These calculated values have been blurred a little, so none is exact

{"formula": "baddeleyite (ZrO2)", "case": "Sc atom occupying a Zr site next to Ta on the Zr site", "xc": "approximate HSE06", "binding energy of the 0 complex [eV]": 0.42}